Predictions of a model fitted to DFT (not simulated directly)

Crystal; Symmetry; Method; Direct optical absorption onset E_onset at 10 μm⁻¹ [eV]
Y3MnAlSe7; P63; ML-r2SCAN+rVV10 shifted to the HSE06 gap; 3.08
RbICl; I4/mmm; ML-r2SCAN+rVV10 shifted to the HSE06 gap; 3.46
Lu7Mg4ScS16; Cm; ML-r2SCAN shifted to the HSE06 gap; 4.02
ordered K2.5Li0.5OBr; P2; ML-r2SCAN+rVV10 shifted to the HSE06 gap; 4.83